ML-r²SCAN predicts that Pr₃NS₃ in Pnma has a static dielectric constant of 19.
ML-r2SCAN+rVV10 gives Sc2TeO6 in P42/mnm a static dielectric constant of 15.
ML-r²SCAN gives Cd2Pt3O8 in R-3m a static dielectric constant of 10.
ML-r2SCAN and HSE06 predicts that KSmW₂O₈ in C2/m has a static dielectric constant of 12.
ML-r²SCAN predicts that CaSn₂O₂(PO₄)₂ in Fddd has a static dielectric constant of 10.
ML-r2SCAN, with HSE06's ε∞ predicts that Sr₄Al₂Zn₂O₁₁ in C222 has a static dielectric constant of 17.
ML-r²SCAN predicts that Y6WO12 in R-3 has a static dielectric constant of 22.
ML-r2SCAN+U and HSE06 gives K₂CuCrF₆ in Fm-3m a static dielectric constant of 8.
ML-r2SCAN+rVV10 predicts that Ag₃Sb₃P₆W₂S₂₆ in C2/c has a static dielectric constant of 12.
ML-r2SCAN and r2SCAN+rVV10 predicts that Nd₃CuGeS₇ in P6₃ has a static dielectric constant of 14.
ML-PBEsol+U gives Sr6Sn3GeRuO16 in P21 a static dielectric constant of 22.
ML-r2SCAN and r2SCAN+rVV10 predicts that PbCa₅S₆ in C2/m has a static dielectric constant of 17.
ML-r2SCAN and r2SCAN+rVV10 predicts that RbCeZnTe₃ in Cmcm has a static dielectric constant of 11.
ML-r²SCAN gives Sr₃Ta₂O₈ in C2/c a static dielectric constant of 11.
ML-r2SCAN+U+rVV10 and HSE06 predicts that CuCl3·2H2O in P21/c has a static dielectric constant of 6.4.
ML-r2SCAN+U and HSE06 predicts that MnSi₂B₂O₈ in P2₁/c has a static dielectric constant of 6.4.
ML-r²SCAN gives Ru11HClO47 in P1 a static dielectric constant of 8.
ML-r²SCAN predicts that Na₂CN₂ in Pm has a static dielectric constant of 5.7.
ML-r2SCAN and r2SCAN+rVV10 predicts that MoO(V2O7) in P3 has a static dielectric constant of 23.
ML-r²SCAN gives Be₂GaCu₃Sb₂Te₈ in I-42m a static dielectric constant of 20.
ML-HSEsol gives Ca3Si3Ru2O13 in P3 a static dielectric constant of 13.
ML-r²SCAN gives Sr₃BN₃ in P6₃/m a static dielectric constant of 13.
ML-r2SCAN0 predicts that CaSbAsO₆ in P-31c has a static dielectric constant of 9.
ML-r²SCAN predicts that Li₃Gd₃HgSe₈S₄ in P-1 has a static dielectric constant of 18.